| Formula | Space group | Case | Functional | Remark | Result |
|---|---|---|---|---|---|
| junction between In0.0625Ga0.9375As0.625P0.375 and In0.1875Al0.5Ga0.3125As on a (110) AlP0.875Sb0.125 substrate | - | - | ML-HSE06+SOC | this method failed a lab check | valence band offset (In0.0625Ga0.9375As0.625P0.375 relative to In0.1875Al0.5Ga0.3125As) -0.02 eV |
| Ca2Ti3O8 | C2/m, no. 12 | - | ML-HSE06 hybrid DFT | without LO-TO splitting | maximum zone-center phonon frequency (no LO-TO splitting) 715 cm-1 |
| cesium hexabromouranate(IV) | Fm-3m, no. 225 | - | ML-r2SCAN+U and HSE06 | - | static relative permittivity 6.27 |
| Ca5SnSe6 | C2/m, no. 12 | point defect H_{i} | an ML model of the study of a defect (r2SCAN+rVV10, against HSE06's band edges) | further charges may be stable | defect formation energy at mid-gap under the most favorable growth conditions 1.92 eV |